Output of a DFT surrogate for real and hypothetical materials.

ML-HSEsol predicts that SrZrN2 in R-3m has a predicted band-gap energy of 1.10 eV.

ML-HSE06 predicts that samarium oxycarbonate in C2/c, monoclinic (remark: 4f levels left out) has a predicted band-gap energy of 5.98 eV.

ML-HSE06 predicts that H2C3S2N3F5 in P21/c has a predicted band-gap energy of 4.46 eV.

ML-HSE06 gives UCrRbO6 in P21/c, monoclinic a predicted band-gap energy of 3.33 eV.

ML-HSE06 predicts that BTa3O9 in C2/c, monoclinic has a predicted band-gap energy of 4.53 eV.

ML-GW (G0W0@HSE06) predicts that K2Si2Te6Pd3 in P-31m, trigonal has a predicted band-gap energy of 1.62 eV.

ML-HSE06 predicts that Ag2Cs2O3 in C2/c, monoclinic has a predicted band-gap energy of 1.92 eV.

ML-HSE06 gives Ga(C4O4)(OH)·3H2O in P-1, triclinic a predicted band-gap energy of 4.73 eV.

ML-HSE06 gives Hf3CeAs6P2O28 in R-3m, rhombohedral a predicted band-gap energy of 2.35 eV.

ML-HSE06 gives HfYPd2O6 in P21/c, monoclinic a predicted band-gap energy of 0.59 eV.

ML-HSE06 predicts that AlSi3B3Pd11 in P1, triclinic has a predicted band-gap energy of 0.00 eV.

ML-HSE06 predicts that Ca4KP2I3 in R-3m, rhombohedral has a predicted band-gap energy of 2.52 eV.